Au5Ag6Zn2Ba12 (I4mm)
functional: ML-r2SCAN meta-GGA
plasmonic figure of merit −ε′/ε″ at 633 nm: 0.48

LaMgPd2In4 (Amm2)
functional: ML-r2SCAN meta-GGA
plasmonic figure of merit −ε′/ε″ at 633 nm: 0.16

Ag7Zn (Fm-3m)
functional: ML-r2SCAN meta-GGA
plasmonic figure of merit −ε′/ε″ at 633 nm: 5.52

Pd4GaIn3Lu4 (P4/mmm)
functional: ML-r2SCAN meta-GGA
plasmonic figure of merit −ε′/ε″ at 633 nm: 0.26

PtNb5Ta6 (Immm)
functional: ML-r2SCAN meta-GGA
plasmonic figure of merit −ε′/ε″ at 633 nm: 0.35

Sn4PdLa2 (Amm2)
functional: ML-r2SCAN meta-GGA
plasmonic figure of merit −ε′/ε″ at 633 nm: 0.04

Fe8V2Ge (C2/m)
functional: ML-r2SCAN meta-GGA
plasmonic figure of merit −ε′/ε″ at 633 nm: 0.04

WTaSe4 (P-1)
functional: ML-r2SCAN meta-GGA
plasmonic figure of merit −ε′/ε″ at 633 nm: 0.00

Zn3AuMg (Pnma)
functional: ML-r2SCAN meta-GGA
plasmonic figure of merit −ε′/ε″ at 633 nm: 0.86

La2SeI2 (R-3m)
functional: ML-r2SCAN+rVV10
plasmonic figure of merit −ε′/ε″ at 633 nm: 0.02

Sn2Mg15Ba2 (R-3m)
functional: ML-r2SCAN meta-GGA
plasmonic figure of merit −ε′/ε″ at 633 nm: 0.94

La2NiZnBi (P4/mmm)
functional: ML-r2SCAN meta-GGA
plasmonic figure of merit −ε′/ε″ at 633 nm: 0.02

AlAuPt (P-62m)
functional: ML-r2SCAN meta-GGA
plasmonic figure of merit −ε′/ε″ at 633 nm: 0.21

Ga3PtLa2 (P6_3/mmc)
functional: ML-r2SCAN meta-GGA
plasmonic figure of merit −ε′/ε″ at 633 nm: 0.04

GaMo4GeN2 (P-6m2)
functional: ML-r2SCAN meta-GGA
plasmonic figure of merit −ε′/ε″ at 633 nm: 0.16

ZnVMg2Ca4 (P2/m)
functional: ML-r2SCAN meta-GGA
plasmonic figure of merit −ε′/ε″ at 633 nm: 0.65